## C10H4O9Ba2 (#15)
ML-r2SCAN+rVV10 results
distance to the next valence band: 0.00 eV

## SbAsS4 (#11)
ML-r2SCAN+rVV10 results
distance to the next valence band: 0.12 eV

## C4H6O4Zn (#14)
ML-r2SCAN results
distance to the next valence band: 0.00 eV

## Mn22H24O16Dy2 (#2)
ML-r2SCAN+rVV10 results
distance to the next valence band: 0.03 eV

## ErHPo (#187)
ML-r2SCAN+rVV10 results
distance to the next valence band: 0.06 eV

## ordered AgIn0.5Al0.5Se0.5S1.5 (#1)
ML-r2SCAN results
distance to the next valence band: 0.18 eV

## La3Y3Al10Se24 (#230)
ML-r2SCAN results
distance to the next valence band: 0.00 eV

## KTlZnF4 (#107)
ML-r2SCAN results
distance to the next valence band: 0.88 eV

## SmSbO4 (P21/c)
ML-r2SCAN results
distance to the next valence band: 0.01 eV

## C14H12Cl4Sn (#15)
ML-r2SCAN+rVV10 results
distance to the next valence band: 0.00 eV

## Cs3NaMg3BeAs4 (P4/nmm)
ML-r2SCAN+rVV10 results
distance to the next valence band: 0.00 eV

## Na2MgZrSe4 (#10)
ML-r2SCAN results
distance to the next valence band: 0.01 eV

## Zr5Cu6Ge4Se10O5 (#2)
ML-r2SCAN results
distance to the next valence band: 0.07 eV

## Ba2SnTe2S2 (#11)
ML-r2SCAN+rVV10 results
distance to the next valence band: 0.53 eV

## NaTlTe2 (#122)
ML-r2SCAN+rVV10 results
distance to the next valence band: 0.09 eV

## MgBe3Ni2F12 (Pnma)
ML-r2SCAN results
distance to the next valence band: 0.00 eV

## Sr2InO3I (P4/nmm)
ML-r2SCAN+rVV10 results
distance to the next valence band: 0.00 eV

## Ba3Sc2S6 (#139)
ML-r2SCAN+rVV10 results
distance to the next valence band: 0.18 eV

## AcZnIO6 (#149)
ML-r2SCAN results
distance to the next valence band: 0.01 eV

## KInCl3 (R3)
ML-r2SCAN+rVV10 results
distance to the next valence band: 1.54 eV

## Ge2SnSe6 (Pca21)
ML-r2SCAN+rVV10 results
distance to the next valence band: 0.00 eV

## Li3AlHfO5 (#8)
ML-r2SCAN results
distance to the next valence band: 0.08 eV

## ZnBeF4 (zinc tetrafluoroberyllate) (#62)
ML-r2SCAN results
distance to the next valence band: 0.00 eV

## Na6(SO4)2IF (#225)
ML-r2SCAN results
distance to the next valence band: 0.00 eV